Rough figures, taken from calculations and perturbed at random

When the Be_Ga-Sc_Ga pair in wurtzite GaN (P63mc) is calculated with approximate HSE06, the defect-pair binding energy for Be_Ga(-1) + Sc_Ga(0) → Be_Ga–Sc_Ga(-1) is 0.28 eV.